# Approximate values from a learned model

ML-r²SCAN+rVV10 gives the (130) surface of Ag2BeGeTe2Se2 (space group C2) (from the bulk band edges) a valence band maximum below the vacuum level of 5.43 eV.